Machine-learning estimates, not calculations

With ML-HSE06, we obtain for Zn on C's site next to interstitial O in 4H-SiC [P63mc] a binding energy (positive if they attract) (between neutral defects) of 1.6 eV.
Calculations on a complex of a vacancy on the Hf sublattice and interstitial Ni at nearest-neighbour separation in polar orthorhombic HfO2 with ML-HSE06 (remark: shallow levels aren't counted) yield a transition level below conduction band (+2/0) of 4.45 eV.